- Tl in Pt at 900 K: ML-DFT (r2SCAN) Gibbs free energy of grain boundary segregation -0.41 eV
- Ag alloyed with Tl (T = 700 K): ML-DFT (r2SCAN) Gibbs free energy of grain boundary segregation -0.24 eV
- Cu alloyed with Tl (T = 750 K): ML-DFT (r2SCAN) Gibbs free energy of grain boundary segregation -0.73 eV
- Cu alloyed with Sr (T = 550 K): ML-DFT (r2SCAN) Gibbs free energy of grain boundary segregation -1.97 eV
- Mo alloyed with Sn (T = 500 K): ML-DFT (r2SCAN) Gibbs free energy of grain boundary segregation -0.94 eV
- Br in Ta at 600 K: ML-DFT (r2SCAN) Gibbs free energy of grain boundary segregation -1.57 eV
- Mo alloyed with C (T = 900 K): ML-DFT (r2SCAN) Gibbs free energy of grain boundary segregation -2.19 eV
- Al alloyed with Re (T = 850 K): ML-DFT (r2SCAN) Gibbs free energy of grain boundary segregation -0.29 eV
- La solute in hcp Co at 900 K: ML-DFT (r2SCAN) Gibbs free energy of grain boundary segregation -1.79 eV
- Al alloyed with I (T = 650 K): ML-DFT (r2SCAN) Gibbs free energy of grain boundary segregation -1.78 eV
- Rh alloyed with Ru (T = 800 K): ML-DFT (r2SCAN) Gibbs free energy of grain boundary segregation -0.10 eV
- Mo alloyed with Os (T = 850 K): ML-DFT (r2SCAN) Gibbs free energy of grain boundary segregation -0.86 eV
- Pd alloyed with Pb (T = 700 K): ML-DFT (r2SCAN) Gibbs free energy of grain boundary segregation -0.33 eV
- Ta alloyed with W (T = 900 K): ML-DFT (r2SCAN) Gibbs free energy of grain boundary segregation -0.12 eV
- Cu alloyed with Be (T = 750 K): ML-DFT (r2SCAN) Gibbs free energy of grain boundary segregation -0.40 eV
- Ti alloyed with Li (T = 850 K): ML-DFT (r2SCAN) Gibbs free energy of grain boundary segregation -0.15 eV
- Al alloyed with P (T = 700 K): ML-DFT (r2SCAN) Gibbs free energy of grain boundary segregation -0.57 eV
- Au alloyed with B (T = 400 K): ML-DFT (r2SCAN) Gibbs free energy of grain boundary segregation -0.29 eV
- Ni alloyed with Nb (T = 800 K): ML-DFT (r2SCAN) Gibbs free energy of grain boundary segregation -0.60 eV
- Cl in Co at 550 K: ML-DFT (r2SCAN) Gibbs free energy of grain boundary segregation -1.25 eV
- Mo alloyed with Hg (T = 800 K): ML-DFT (r2SCAN) Gibbs free energy of grain boundary segregation -1.25 eV
- Zr in hcp Co at 600 K: ML-DFT (r2SCAN) Gibbs free energy of grain boundary segregation -0.90 eV
- Ru alloyed with Hf (T = 800 K): ML-DFT (r2SCAN) Gibbs free energy of grain boundary segregation -0.45 eV